Machine-learning estimates, not calculations

monoclinic hafnia (P21/c), vacant Hf site neighboring B substituting for Hf by surrogate HSE06 hybrid DFT => binding energy (positive if they attract) (between neutral defects) 1.34 eV
alpha-Al2O3 (R-3c), Ca on Al's site next to interstitial vanadium (V, which isn't a vacancy) by ML-estimated HSE06 hybrid DFT (remark: shallow levels aren't counted) => transition level above valence band (+2/+1) 2.79 eV
4H-silicon carbide (P63mc), H at an interstitial site neighboring Mg substituting for C by ML-estimated HSE06 hybrid DFT => binding energy (positive if they attract) (Mg_C(0) + H_i(+1) → Mg_C–H_i(+1)) 1.86 eV
monoclinic gallium(III) oxide (Ga2O3) (C2/m), Ga-vacancy-assisted migration of Ga-site Sr, β-phase, charge state -4 by surrogate HSE06 hybrid DFT => migration barrier 2.4 eV